Learned estimates of DFT results for real and hypothetical materials (not first-principles results):

With ML-r2SCAN, we obtain for Mg and Rh on each other's sites in Ba5Mg5Rh [P-6m2] (charge: 0) an energy to exchange two nearby atoms of 0.84 eV.

Calculations on the Sn–Ta exchange defect in Ta₃Zn₂GaSn₃ [Pm] (charge: 0) with ML-r2SCAN yield an energy to exchange two nearby atoms of 2.25 eV.

Calculations on the Pd–Al exchange defect in Pd₁₄CuAl [Amm2] (charge: 0) with ML-r2SCAN yield an energy to exchange two nearby atoms of 0.36 eV.

With ML-r2SCAN, we obtain for the Mn–Fe exchange defect in VMn₂Fe [F4̄3m] (charge: 0) an energy to exchange two nearby atoms of -0.16 eV.

With ML-r2SCAN, we obtain for the La–V exchange defect in LaTiVO₆ [P1̄] (charge: 0) an energy to exchange two nearby atoms of 3.75 eV.

Calculations on the O–Ge exchange defect in K₂Ge₄O₇ [Fddd] (charge: 0) with ML-r2SCAN yield an energy to exchange two nearby atoms of 6.47 eV.

Calculations on the Ge–Ru exchange defect in V₄Ru₇Ge₆ [Im3̄m] (charge: 0) with ML-r2SCAN yield an energy to exchange two nearby atoms of 1.59 eV.

With ML-r2SCAN, we obtain for the Cd–Mg exchange defect in CdMgSe₂ [Pmc2₁] (charge: 0) an energy to exchange two nearby atoms of 0.04 eV.

Calculations on Ag and Zn on each other's sites in Ag2ZnGeS4 [I-4] (charge: 0) with ML-r2SCAN yield an energy to exchange two nearby atoms of 0.49 eV.

With ML-r2SCAN, we obtain for Ag and Hg on each other's sites in Ca6AgHg2 [Immm] (charge: 0) an energy to exchange two nearby atoms of 0.02 eV.

With ML-r2SCAN, we obtain for the Sr–Sn exchange defect in Sr₃Sn [Pnma] (charge: 0) an energy to exchange two nearby atoms of 2.64 eV.

Calculations on the Tm–B exchange defect in TmTa₅B₁₂ [R3̄m] (charge: 0) with ML-r2SCAN yield an energy to exchange two nearby atoms of 7.98 eV.

With ML-r2SCAN, we obtain for the Si–Zn exchange defect in Mg₂Zn₄SiSbN₇ [Pnma] (charge: 0) an energy to exchange two nearby atoms of 1.29 eV.

With ML-r2SCAN, we obtain for Ge and Nb on each other's sites in Nb3Ge [I-4] (charge: 0) an energy to exchange two nearby atoms of 2.29 eV.

With ML-r2SCAN, we obtain for the Co–Fe exchange defect in CoFeIr₄S₈ [F4̄3m] (charge: 0) an energy to exchange two nearby atoms of 0.10 eV.

With ML-r2SCAN, we obtain for the Nb–Ti exchange defect in HfTi₁₄NbP₁₆ [Fm3̄m] (charge: 0) an energy to exchange two nearby atoms of 0.00 eV.